Estimates from a network trained on simulations.

SrSnO3–SrZr0.75Sn0.25O3 heterointerface (substrate: AgNbO3(001)) / an ML model of a dielectric-dependent hybrid with spin–orbit coupling (remark: this method failed a lab check) / hole barrier from the first layer into the second -0.19 eV
β-(Al0.75Ga0.25)2O3–β-(Al0.625Ga0.375)2O3 heterointerface (substrate: β-Al0.75In0.25GaO3(001)) / an ML model of a dielectric-dependent hybrid with spin–orbit coupling (remark: this method failed a lab check) / hole barrier from the first layer into the second -0.09 eV
Ba0.5Pb0.5TiO3–YInO3 heterointerface (substrate: SrTiO3(001)) / an ML model of a dielectric-dependent hybrid with spin–orbit coupling (remark: this method failed a lab check) / hole barrier from the first layer into the second 0.86 eV
PbTi0.5Ge0.5O3–Ba0.5Pb0.5Hf0.75Ti0.25O3 heterointerface (substrate: GdScO3(001)) / an ML model of a dielectric-dependent hybrid with spin–orbit coupling (remark: this method failed a lab check) / hole barrier from the first layer into the second 0.26 eV
KTa0.75Sb0.25O3–CaZrO3 heterointerface (substrate: K0.5Ag0.5Ta0.75Sb0.25O3(001)) / an ML model of a dielectric-dependent hybrid with spin–orbit coupling (remark: this method failed a lab check) / hole barrier from the first layer into the second -0.01 eV
β-Al0.75Ga1.25O3/β-AlGaO3 on β-Ga2O3(010) / an ML model of a dielectric-dependent hybrid with spin–orbit coupling (remark: this method failed a lab check) / hole barrier from the first layer into the second 0.03 eV
Ba0.5Sr0.5HfO3–Ba0.5Sr0.5Hf0.25Sn0.75O3 heterointerface (substrate: Ba0.5Sr0.5HfO3(001)) / an ML model of a dielectric-dependent hybrid with spin–orbit coupling (remark: this method failed a lab check) / hole barrier from the first layer into the second 0.10 eV
SrZrO3–BiAl0.5Y0.5O3 heterointerface (substrate: Sr0.5Pb0.5SnO3(001)) / an ML model of a dielectric-dependent hybrid with spin–orbit coupling (remark: this method failed a lab check) / hole barrier from the first layer into the second -1.01 eV
SrSnO3–Sr0.5Pb0.5Zr0.5Ti0.5O3 heterointerface (substrate: KTaO3(001)) / an ML model of a dielectric-dependent hybrid with spin–orbit coupling (remark: this method failed a lab check) / hole barrier from the first layer into the second -1.65 eV
β-Al0.25In0.5Ga1.25O3–β-(Al0.125Ga0.875)2O3 heterointerface (substrate: β-Ga2O3(−201)) / an ML model of a dielectric-dependent hybrid with spin–orbit coupling (remark: this method failed a lab check) / hole barrier from the first layer into the second 0.38 eV
SrZrO3–K0.5Na0.5Ta0.5Nb0.5O3 heterointerface (substrate: PbHfO3(001)) / an ML model of a dielectric-dependent hybrid with spin–orbit coupling (remark: this method failed a lab check) / hole barrier from the first layer into the second -0.66 eV
β-AlGaO3–β-Ga2O3 heterointerface (substrate: β-Al0.5In0.25Ga1.25O3(010)) / an ML model of a dielectric-dependent hybrid with spin–orbit coupling (remark: this method failed a lab check) / hole barrier from the first layer into the second -0.01 eV